triclinic Li<sub>2</sub>Mn<sub>2</sub>V<sub>2</sub>P<sub>2</sub>WO<sub>16</sub> (space group P-1) was studied in ML-r2SCAN+U and HSE06, where its static dielectric constant κ equals 12.